Machine-learned estimates follow: all values approximate what the named method would give, and none is a calculation or measurement. Some random noise has been added.

In the ML-hybrid DFT (HSE06) description of a H interstitial defect neighboring Al replacing In in zinc blende indium phosphide, the complex binding energy (neutral defects, energy cost of separating the pair) is 0.8 eV.
Q: What is the ML-DFT (r2SCAN) interfacial work of separation for a film of Pt(001) on PtCoO$_{2}$(01-12) with chlorine at 0.22 monolayer coverage at the interface (remark: not checked against measurements)? A: 0.5 J m-2.
In this work, the binding energy (positive if they attract) (between neutral defects) for Cr on Zn's site next to O on S's site in zinc-blende ZnS (F-43m) at the ML-hybrid DFT (HSE06) level is 0.9 eV.
At the ML-hybrid DFT (HSE06) level, the E_bind for neutral defects (positive = bound) for Ta_Ga–Zrᵢ in gallium(III) antimonide-I is 1.34 eV.
In this work, the binding energy (positive if they attract) (between neutral defects) for a defect pair of an oxygen vacancy defect and an interstitial lithium atom in HfO2 (Pca2_1) at the ML-hybrid DFT (HSE06) level is 1.13 eV.
The ML-hybrid DFT (HSE06) result for the Eb (> 0 is attractive) for neutral pair from neutral constituents of a N–Na defect pair (N_O–Na_i) in theta-Al2O3 is 4.85 eV.
Next is Mo(110) in contact with LaOCl(001) across an interface containing 7.1 chlorine atoms per square nanometre (remark: not checked against measurements), where ML-DFT (r2SCAN) puts the relaxed work of separation at 0.0 J m-2.
